# Estimates from a network trained on simulations for real and hypothetical materials

Formula & Space group & System & Theory & Remark & Result \\
\hline
PdAs$_{2}$(100)/cubic CdSe(110) stack & - & - & ML-r2SCAN+rVV10 with HSE06 band edges & this method failed a lab check & E$_{F}$ − E$_{v}$ at the interface 1.18 eV \\
LaMg$_{3}$ & C2/m & - & ML-r2SCAN meta-GGA & - & root-mean-square Fermi velocity 3.67 ×10⁵ m/s \\
Cs$_{2}$BeMoO$_{4}$ & F-43m & - & ML-r2SCAN meta-GGA & - & electron DOS mass m$_{de}$ 3.9 mₑ \\
Nb5Ge3 & I4/mcm & - & ML-r2SCAN meta-GGA & - & V/N 16.7 Å³ per atom \\
C$_{14}$H$_{12}$ZnP$_{8}$Hg$_{2}$ & C2/c & - & ML-r2SCAN+rVV10 & - & E 26.5 GPa \\
Sr$_{2}$MgS$_{3}$ & P-3m1 & - & ML-r2SCAN shifted to the HSE06 gap & - & photon energy hν at the 10 per micron onset of direct absorption 4.36 eV \\
Gd2TeO6 & P1 & - & ML-r2SCAN+U & - & E 160 GPa \\
PbNpBr$_{6}$ & C2/m & - & ML-r2SCAN+rVV10 & - & DOS effective mass m*$_{DOS}$ (holes) 2.41 mₑ \\
Y3Rh6Si5 & Immm & neutral Rh vacancy & ML-r2SCAN meta-GGA & - & vacancy-induced Δμ$_{tot}$ 0.000 μB \\
Cd$_{2}$AlTaO$_{6}$ & R-3 & - & ML-r2SCAN meta-GGA & - & cohesive energy (E$_{coh}$) 5.53 eV/atom \\
a-In$_{2}$O$_{3}$–Ga$_{2}$O$_{3}$–MgO (43.4 mol% In$_{2}$O$_{3}$, 33.6 mol% Ga$_{2}$O$_{3}$, 23 mol% MgO) & - & - & ML-r2SCAN with HSE06's shift & a learned potential made the glass; this method failed a lab check & real part of the refractive index at 633 nm 1.998 \\
TiNbBi & I4/mmm & - & ML-r2SCAN meta-GGA & - & highest plasma frequency ω$_{p}$ in any direction 3.89 eV \\
cesium orthoarsenate (Cs$_{3}$AsO$_{4}$) & Pnma & - & ML-r2SCAN shifted to the HSE06 gap & - & photon energy hν at the 1 per micron onset of direct absorption 5.93 eV \\
CePd₂GaAs & #129 & - & ML-r2SCAN meta-GGA & - & abs. cross section per particle volume (small sphere in water, 700–1350 nm) 7.15 μm²/μm³ \\
Pt4Cu5 & Immm & - & ML-r2SCAN meta-GGA & - & interband part of Im ε(ω) at a photon energy of 0.75 eV 63 \\
At$_{2}$Cu$_{2}$Ga & Cmmm & - & ML-r2SCAN meta-GGA & - & minimum unscreened plasma frequency 1.95 eV \\